Predictions of a model fitted to DFT for real and hypothetical materials (not first-principles results).

We ran ML-r2SCAN+rVV10 with HSE06 band edges on titanium nitride (001) in contact with B-type pentoxide-type tantalum pentoxide (100) and found that its electron barrier is 0.46 eV. We ran ML-r2SCAN+rVV10 with HSE06 band edges on Au(001) on YVO4(110) (zircon structure) and found that its electron barrier is 0.61 eV. We ran ML-r2SCAN+rVV10 with HSE06 band edges on rhodium (111) in contact with fluorite-type calcium fluoride (111) and found that its electron barrier is 4.21 eV. When cobalt (0001) in contact with rock salt-type potassium bromide (001) is calculated with ML-r2SCAN+rVV10 with HSE06 band edges, the electron barrier is 2.26 eV. When ruthenium aluminide (110) in contact with indium oxide (110) (bixbyite type) is calculated with ML-r2SCAN+rVV10 with HSE06 band edges, the electron barrier is -0.36 eV. We ran ML-r2SCAN+rVV10 with HSE06 band edges on molybdenum (110) in contact with silicon carbide (110) (zinc blende type) and found that its electron barrier is 0.55 eV. When tin (100) in contact with orthorhombic perovskite-type strontium stannate (001) is calculated with ML-r2SCAN+rVV10 with HSE06 band edges, the electron barrier is 0.21 eV. When cobalt aluminide (110) in contact with rock salt-type calcium oxide (001) is calculated with ML-r2SCAN+rVV10 with HSE06 band edges, the electron barrier is 2.87 eV.